Estimates, from a fitted model

# ML-estimated band gap [eV]; ML-estimated energy of formation [eV atom⁻¹]; ML-estimated melting point [kelvin]
K3Ag8TeSe6: 1.03, -0.49, 997
BaLa2CaO5: 4.85, -3.5, 2213
Rb2Te3AsPd2: 0.88, -0.61, 910
Sr2SnSe4: 1.85, -1.5, 1337
Sr2Cu(ClS)2: 1.71, -2.0, 1126
LiBiSe2: 0.21, -0.73, 1120
P0.85Ru0.15 (Cmce): 0.65, -0.41, 1380
CdO0.83F0.17 (Fm-3m): 2.75, -1.4, 1526
In0.6Ga0.4P: 1.84, -0.42, 1320
Al0.87In0.13N: 4.71, -1.4, 2344
RbPbI2.42Br0.58: 2.09, -1.1, 715
Ge0.1Si2.9N4: 5.25, -1.2, 2222
KGdSe2: 3.10, -2.0, 1685
AgScSe2: 1.35, -1.2, 1408
Eu6SmTiO8Br3: 1.48, -3.2, 1770
K3TeClO4: 4.11, -1.8, 1114